# Values estimated by a neural network for known or invented materials (not calculations)

Ag2CdSnSeS3 (Cm), S vacancy, in the growth that favours it most by ML-r2SCAN+rVV10 with HSE06 band edges (remark: further charges may be stable) => formation energy for E_F in the middle of the band gap 1.5 eV
RuS₂ (Pa-3, #205), Cl incorporated on the S sublattice (Cl_S), in the growth limit that most favours this defect by ML-r2SCAN with HSE06 band edges (remark: further charges may be stable) => formation energy for E_F in the middle of the band gap 0.8 eV
MgZnTe2 (P-4m2), Zn on Mg's site, in the growth that favours it most by ML-r2SCAN+rVV10 with HSE06 band edges (remark: further charges may be stable) => formation energy for E_F in the middle of the band gap 0.0 eV
Rb2AuPTe4 (I-4), interstitial H by an ML model of the study of a defect (r2SCAN+rVV10, against HSE06's band edges) (remark: further charges may be stable) => energy of formation of the defect with the Fermi energy at the gap centre, in the growth limit that favours it 1.3 eV